Estimates for ideal, clean interfaces

[estimated r2SCAN+rVV10] rhombohedral Ge4As2Te7(0001) deposited on trigonal SrZn2P2(0001): interface separation energy = 0.54 J m-2
[estimated r2SCAN+rVV10] Ca(111) on a PdSi(111) substrate (remark: this method has passed no lab check, and failed one on pairs that react): work of interfacial separation per unit area = 2.39 J m-2
[estimated r2SCAN+rVV10] orthorhombic YSi(001) deposited on monoclinic ZrO2(110) (remark: this method failed a lab check: work of separation): interface separation energy = 1.27 J m-2
[estimated r2SCAN+rVV10] tetragonal FePd(001) deposited on tetragonal BaNb4O6(001): interface separation energy = 2.79 J m-2
[estimated r2SCAN+rVV10] Pm-3m TiRe(100) on I-4 Ni3P(110): interface separation energy = 4.87 J m-2
[estimated r2SCAN+rVV10] Pd(001) on MgF2(110) (rutile structure) (remark: this method failed a lab check: a work of adhesion's change between two substrates): work of interfacial separation per unit area = 0.63 J m-2
[estimated r2SCAN+rVV10] tetragonal MgH2(110) deposited on rhombohedral B(10-11): interface separation energy = 2.67 J m-2
[estimated r2SCAN+rVV10] fcc Ac(110) deposited on monoclinic Ti8Se3(001): interface separation energy = 1.92 J m-2
[estimated r2SCAN+rVV10] orthorhombic V6Si5(110) deposited on monoclinic Hf2Te(001): interface separation energy = 1.72 J m-2
[estimated r2SCAN+rVV10] orthorhombic Hf3AlN(001) deposited on rhombohedral Bi(01-12): interface separation energy = 2.12 J m-2
[estimated r2SCAN+rVV10] Pnma NiSi(111) on P-3m1 SrMg2As2(0001) (remark: this method failed a lab check: work of separation): interface separation energy = 1.77 J m-2
[estimated r2SCAN+rVV10] orthorhombic LaInO3(100) deposited on hexagonal PrBr3(10-10): interface separation energy = 0.54 J m-2
[estimated r2SCAN+rVV10] cubic C(100) deposited on cubic KCl(110): interface separation energy = 0.83 J m-2
[estimated r2SCAN+rVV10] rock-salt InTe(110) deposited on monoclinic HfSe3(10-1) (remark: this method failed a lab check: work of separation): interface separation energy = 0.54 J m-2
[estimated r2SCAN+rVV10] cubic Pd3Sn(100) deposited on rhombohedral Ni3Se2(11-20): interface separation energy = 3.17 J m-2
[estimated r2SCAN+rVV10] Immm V3B4(110) on Fm-3m TiN(100): interface separation energy = 3.77 J m-2
[estimated r2SCAN+rVV10] cubic ScPdSb(110) deposited on pyrochlore Ca2Nb2O7(110): interface separation energy = 0.96 J m-2
[estimated r2SCAN+rVV10] cubic YH2(110) deposited on cubic LaRh2(100): interface separation energy = 2.65 J m-2
[estimated r2SCAN+rVV10] cubic BaO(100) deposited on cubic CsCl(110): interface separation energy = 0.41 J m-2
[estimated r2SCAN+rVV10] L12 NbRh3(100) deposited on rhombohedral Bi2GeTe4(0001) (remark: this method failed a lab check: work of separation): interface separation energy = 2.29 J m-2
[estimated r2SCAN+rVV10] monoclinic NbTe2(10-1) deposited on fcc Cu(100): interface separation energy = 1.2 J m-2
[estimated r2SCAN+rVV10] hexagonal NiAs(10-10) deposited on cubic Cs2GeF6(110) (remark: this method failed a lab check: work of separation): interface separation energy = 0.18 J m-2
[estimated r2SCAN+rVV10] orthorhombic Pd3Te2(110) deposited on cubic AlP(111)B (remark: this method failed a lab check: work of separation): interface separation energy = 1.68 J m-2
[estimated r2SCAN+rVV10] antifluorite Rh2P(110) deposited on chalcopyrite CaGeN2(001) (remark: this method failed a lab check: work of separation): interface separation energy = 2.23 J m-2
[estimated r2SCAN+rVV10] I4/mcm Ba3SiO5(112) on Cmcm Ta3N5(001): interface separation energy = 1.34 J m-2
[estimated r2SCAN+rVV10] rhombohedral Ti8C5(01-15) deposited on orthorhombic Nb5B6(010): interface separation energy = 4.58 J m-2
[estimated r2SCAN+rVV10] cubic HfN(100) deposited on cubic RbGeI3(100) (remark: this method failed a lab check: work of separation): interface separation energy = 1.03 J m-2
[estimated r2SCAN+rVV10] Imm2 Cu2SnTe3(010) on Pa-3 PtAs2(100) (remark: this method failed a lab check: work of separation): interface separation energy = 0.92 J m-2
[estimated r2SCAN+rVV10] P63/mmc K3Bi(0001) on R-3m RbTmO2(0001): interface separation energy = 0.6 J m-2
[estimated r2SCAN+rVV10] hexagonal Ti(10-10) deposited on hexagonal Al5C3N(0001) (remark: this method failed a lab check: work of separation): interface separation energy = 2.75 J m-2
[estimated r2SCAN+rVV10] C15 ZrW2(110) deposited on cubic Cs2PbCl6(110) (remark: this method failed a lab check: work of separation): interface separation energy = 2.04 J m-2
[estimated r2SCAN+rVV10] hexagonal Nb2GaC(0001) deposited on orthorhombic CaAg(010): interface separation energy = 2.26 J m-2